According to ML-RPBE, the Sr₂CoSi₂O₇(001) surface (space group P-42₁m) has an adsorption energy of CO by RPBE of -0.40 eV. According to an ML model of the study of adsorption in HSE06+D4 (starting from r2SCAN's structures), the (001) surface of Gd7In7Sn3Ru14 (space group P42/mmc) has an adsorption energy of OH by HSE06+D4 of -1.49 eV. According to ML-RPBE, the (11-1) surface of Zr9Sc3Si8Ge4 (space group Cm) has an adsorption energy of N by RPBE of -1.38 eV. According to ML-RPBE, the Ni₃₀OsAs₉(211) surface (space group I4/m) has an adsorption energy of N by RPBE of -0.38 eV. At the ML-RPBE level, the (114) surface of YNi2Si2 (space group I4/mmm) shows an adsorption energy of H by RPBE of -0.39 eV. At the ML model of the study of adsorption in HSE06 (starting from r2SCAN+D4's structures) level, the Y₂Mg₄C₃Se(10-11) surface (space group P-3m1) shows an adsorption energy of CO by HSE06 of -1.86 eV. At the ML model of the study of adsorption in HSE06+D4 (starting from r2SCAN+rVV10's structures) level, the SrMg₇Sn₄Ge₄N₁₆(01-12) surface (space group P-3m1) shows an adsorption energy of S by HSE06+D4 of -1.21 eV. According to ML-RPBE, the Ta₂₀Os₇Au₃(011) surface (space group Amm2) has an adsorption energy of OH by RPBE of -1.76 eV. According to ML-RPBE, the (100) surface of Tm3Ag2Ge2 (space group Pbcm) has an adsorption energy of C by RPBE of 1.89 eV. At the ML-RPBE level, the YCd₃S₄(211) surface (space group Pm-3n) shows an adsorption energy of CO by RPBE of -0.45 eV. According to ML-RPBE, the ScWCr(211) surface (space group Imma) has an adsorption energy of N by RPBE of -2.63 eV. At the ML model of the study of adsorption in HSE06+D4 (starting from r2SCAN's structures) level, the Fr₂Cs₄Li₃Sc₃Sb₆(110) surface (space group Ibam) shows an adsorption energy of NH3 by HSE06+D4 of -0.74 eV. At the ML-RPBE level, the (111) surface of Pd3Pt13 (space group Im-3m) shows an adsorption energy of OH by RPBE of 0.75 eV. According to ML-r2SCAN, the CaIr₂H₂(001) surface (space group I4/mmm) has an adsorption energy of F by r2SCAN of -1.95 eV. According to an ML model of the study of adsorption in HSE06 (starting from r2SCAN's structures), the Sc₂Au₃(121) surface (space group P4/m) has an adsorption energy of N by HSE06 of -0.82 eV. According to an ML model of the study of adsorption in HSE06 (starting from r2SCAN's structures), the SrLa₂Cu₂(10-10) surface (space group P6₃/mcm) has an adsorption energy of CH3 by HSE06 of 0.14 eV. According to ML-RPBE, the MgAu₆Al₅(010) surface (space group Cmmm) has an adsorption energy of S by RPBE of -0.87 eV. At the ML model of the study of adsorption in HSE06 (starting from r2SCAN's structures) level, the ordered Al₀.₃₇₅In₀.₆₂₅(111) surface (space group Cmcm) shows an adsorption energy of O by HSE06 of -1.01 eV. At the ML model of the study of adsorption in HSE06 (starting from r2SCAN's structures) level, the BaMg₆In₆(011) surface (space group Immm) shows an adsorption energy of CO by HSE06 of -0.46 eV. At the ML model of the study of adsorption in HSE06+D4 (starting from r2SCAN's structures) level, the (111) surface of LiMg6GaO8 (space group P4/mmm) shows an adsorption energy of H2O by HSE06+D4 of -1.38 eV. At the ML model of the study of adsorption in HSE06 (starting from r2SCAN's structures) level, the (010) surface of Sc2CoGe3 (space group Cm) shows an adsorption energy of O by HSE06 of -1.45 eV. At the ML model of the study of adsorption in HSE06+D4 (starting from r2SCAN's structures) level, the (0001) surface of Mg2Cr2C (space group P-3m1) shows an adsorption energy of O by HSE06+D4 of -1.79 eV. At the ML model of the study of adsorption in HSE06+D4 (starting from r2SCAN's structures) level, the YCo₂Si₄Ni₈Ag₆(-111) surface (space group P1) shows an adsorption energy of O by HSE06+D4 of -0.64 eV. At the ML-RPBE level, the (100) surface of La3Y3CrGe (space group I-4) shows an adsorption energy of H by RPBE of -0.83 eV.